{"formula": "Ba24Ag2BiP15", "sg": "R-3m", "xc": "ML-r2SCAN+rVV10", "distance to the next valence band [eV]": 0.01}
{"formula": "KLuTa6TiCl20", "sg": "P-31c", "xc": "ML-r2SCAN", "distance to the next valence band [eV]": 0.00}
{"formula": "Ag2HgCl4", "sg": "P-42m", "xc": "ML-r2SCAN+rVV10", "distance to the next valence band [eV]": 0.01}
{"formula": "InAl3Sb4", "sg": "I-42m", "xc": "ML-r2SCAN", "distance to the next valence band [eV]": 0.00}